| crystal | symmetry | system | functional | remark | result |
|---|---|---|---|---|---|
| amorphous S0.38As0.29Ge0.25Se0.08 | - | - | ML-r2SCAN+D3 | a learned potential made the glass | formation energy -0.11 eV/atom |
| intermetallic CuZn7 | #187 | Zn_Cu + Cu_Zn antisite pair, charge: 0 | ML-r²SCAN | - | energy to exchange two nearby atoms 0.13 eV |
| SrZnF4 | Cmc21 | - | ML-r2SCAN+rVV10 | without LO-TO splitting | top optical phonon 498 cm-1 |
| Ti6RhTe2 (titanium rhodium telluride) | #189 | - | ML-r²SCAN | - | predicted band gap 0.00 eV |